Estimated by a model fitted to DFT

crystal & space group & case & method & result \\
\hline
zinc-blende GaP & F$\bar{4}$3m & V$_\text{Ga}$–Be$_\text{Ga}$ complex & estimated HSE06 hybrid DFT & binding energy of the complex for (Be$_\text{Ga}$-V$_\text{Ga}$)$^{0}$ from Be$_\text{Ga}^{-}$ + V$_\text{Ga}^{0}$ + h⁺ (positive means attraction) 0.8 eV \\
quartz (SiO$_2$) & P3$_2$21 & F$_\text{i}$–Se$_\text{O}$ complex & ML-estimated HSE06 hybrid DFT & binding energy of the complex for Fermi level in the middle of the gap (positive means attraction) 0.51 eV \\